ML-r²SCAN shifted to the HSE06 gap predicts that Li$_4$ScPu$_3$S$_8$ (R-3m, No. 166) has a direct optical absorption onset E$_{onset}$ at 1 μm⁻¹ of 1.96 eV.

ML-r²SCAN shifted to the HSE06 gap gives BaSrCa$_4$S$_6$ (R-3, No. 148) a direct optical absorption onset E$_{onset}$ at 1 μm⁻¹ of 3.84 eV.

ML-r²SCAN+U shifted to the HSE06 gap predicts that Li$_2$NiSnO$_4$ (P2/m, No. 10) has a direct optical absorption onset E$_{onset}$ at 1 μm⁻¹ of 4.80 eV.

ML-r²SCAN shifted to the HSE06 gap gives β′-lithium zirconium phosphate a direct optical absorption onset E$_{onset}$ at 1 μm⁻¹ of 6.51 eV.